Properties predicted by machine learning:

ML-r2SCAN with HSE06's shift run on BaO–ZnO–ZrO2 glass (49 mol% BaO, 30 mol% ZnO, 21 mol% ZrO2) (remark: a learned potential made the glass; this method failed a lab check) finished: estimated optical gap E_opt from Tauc extrapolation = 4.13 eV
ML-r2SCAN with HSE06's shift run on amorphous Ni58Bi23Pb9Mo10 oxide (remark: a learned potential made the glass; this method failed a lab check) finished: estimated optical gap E_opt from Tauc extrapolation = 3.30 eV
ML-r2SCAN with HSE06's shift run on amorphous Ge49Se34Te17 (remark: a learned potential made the glass; this method failed a lab check) finished: estimated optical gap E_opt from Tauc extrapolation = 0.62 eV
ML-r2SCAN with HSE06's shift run on SiO2–K2O–Al2O3 glass (62.1 mol% SiO2, 20.7 mol% K2O, 17.2 mol% Al2O3) (remark: a learned potential made the glass; this method failed a lab check) finished: estimated optical gap E_opt from Tauc extrapolation = 5.98 eV